HfZr₃Ti₄O₁₆ [P2₁2₁2] by ML-r2SCAN => hole mass 3.5 m_e